Values estimated by a neural network for possibly hypothetical materials (not first-principles results).

ML-HSE06 hybrid DFT run on Ti2OsPtSb2 (I-42d, #122) finished: high-frequency dielectric constant ε_∞ = 16
ML-r2SCAN with HSE06 band edges run on tungsten dinitride (Fd-3m, #227), vanadium incorporated on the tungsten sublattice (remark: further charges may be stable) finished: (0/−1) charge transition level above the VBM = 0.5 eV
ML-r2SCAN meta-GGA run on ZrIr3/GaN (0001) contact finished: interface energy E_int = 1.5 J/m²
ML-HSE06 hybrid DFT run on Cs2Rb2Ni3F10 (P-1) finished: high-frequency dielectric constant ε_∞ = 2.3
ML-r2SCAN+rVV10 with HSE06 band edges run on ordered Sn0.125Ge0.875Te (R3m, #160), fluorine incorporated on the tellurium sublattice (F_Te), in the growth limit that most favours this defect (remark: further charges may be stable) finished: formation energy for E_F in the middle of the band gap = 1.6 eV
ML-r2SCAN+rVV10 run on C7H6ClNSe (P-1, #2) finished: bulk modulus B_0 = 12 GPa
ML-r2SCAN meta-GGA run on YTlCl6 (R3, #146) finished: estimated VBM–CBM gap = 2.4 eV
ML-r2SCAN meta-GGA run on Na2MnCr2Se6 (010) (C2/m, #12) finished: γ_surf = 0.6 J/m²